Estimated by a model fitted to DFT

hafnon, HfSiO4, complex of Cd substituting for Si and In substituting for Hf / ML-HSE06 / binding energy (attraction positive) for Cd_Si(0) + In_Hf(-1) → Cd_Si–In_Hf(-1): 0.37 eV
wurtzite GaN, N atom at an interstitial site beside a Ga_i interstitial / ML-predicted HSE06 / pair binding energy for a Fermi level at the conduction band's bottom: 2.43 eV
3C-SiC, Mg-on-C substitution next to one Cl atom in place of a host C atom / estimated HSE06 / energy released by the reaction Cl_C(+2) + Mg_C(-1) → Cl_C–Mg_C(+1): 2.58 eV
hexagonal La2O3 (P-3m1), B_La substitution paired with a H interstitial / ML-predicted HSE06 (remark: shallow levels aren't counted) / transition level for +1/-1 relative to the VBM: 3.36 eV
α-quartz GeO2 (P3121), first-neighbour pair formed by C occupying one O site and Sc occupying one Ge site / estimated HSE06 (remark: shallow levels aren't counted) / transition level above valence band (+1/0): 3.26 eV
crystalline InGaZnO4, with Ga and Zn ordered in rows, 1NN complex of Y occupying one Ga site with a single Fe interstitial / ML-predicted HSE06 (remark: shallow levels aren't counted) / +1/0 charge-state transition energy above the VBM: 2.84 eV
baddeleyite (ZrO2), Ba_Zr-W_Zr complex / ML-estimated HSE06 (remark: shallow levels aren't counted) / (0/-1) level measured from the valence band maximum: 3.44 eV
ZnO (P63mc), Te on O moving with a neighbouring V_O, q = +1, wurtzite / ML-r2SCAN / long-range migration barrier: 2.39 eV
β-Ga2O3 (C2/m), Li replacing a Ga atom next to a Mo_Ga substitution / ML-HSE06 / binding energy of the pair in charge state 0: 1.9 eV
sinoite (Si2N2O), P_O-Sr_Si pair / estimated HSE06 (remark: shallow levels aren't counted) / thermodynamic charge transition level (0/-1) from the valence band: 2.77 eV
zinc-blende ZnSe (F-43m), complex of the Li_Zn substitutional defect and the O_i defect at nearest-neighbour separation / ML-HSE06 / fixed-charge binding energy (q = -1): 0.36 eV
β-Si3N4 (P63/m), Sc_Si-H_i complex / surrogate HSE06 / reaction energy gain for Sc_Si(-1) + H_i(+1) → Sc_Si–H_i(0): 1.23 eV
h-BN (P63/mmc), Sr on B's site next to interstitial H / ML-estimated HSE06 / binding energy (positive if they attract) (Sr_B(-1) + H_i(0) → Sr_B–H_i(-1)): 2.84 eV
α-quartz SiO2, V_Si defect next to one C atom in place of a host O atom / ML-estimated HSE06 / binding energy with pair and constituents neutral: 6.77 eV
anatase TiO2, single F atom replacing O and Sc at a site normally held by Ti side by side / surrogate HSE06 / binding energy for all-neutral constituents: 3 eV
α-Al2O3 (R-3c), interstitial C next to interstitial H / estimated HSE06 / binding energy for E_F pinned at the valence band's top: -1.14 eV
2H-MoS2 (P63/mmc), F_S-Cu_i pair / ML-estimated HSE06 / binding energy for all-neutral constituents: 0.89 eV
cubic Y2O3, F substituting for O and As at a site normally held by Y side by side / ML-HSE06 / pair binding energy (As_Y(-2) + F_O(+1) → As_Y–F_O(-1)): 1.25 eV
cubic GaP, 1NN complex of interstitial F with a single N atom replacing P / ML-estimated HSE06 / neutral complex dissociation energy: 0.47 eV
CuAu-I ordered InGaAs2, Sc_In-Te_As complex, an ordered alloy / ML-HSE06 / binding energy of the +1 complex: 0.05 eV
zinc-blende InP, Ge_In-F_i complex / ML-predicted HSE06 / binding energy at E_F = mid-gap: 0.45 eV
tetragonal SrTiO3, Cu interstitial adjacent to In on the Ti sublattice / ML-HSE06 (remark: shallow levels aren't counted) / thermodynamic +1/0 level above the valence band: 1.7 eV
monoclinic HfO2 (P21/c), Br on the O sublattice as a nearest neighbour of K substituting for Hf / surrogate HSE06 (remark: shallow levels aren't counted) / position of the -2/-4 level above the VBM: 5.67 eV
Sc2O3 (Ia-3), interstitial Sb diffusion, bixbyite, charge +1 / estimated r2SCAN / migration energy: 1.23 eV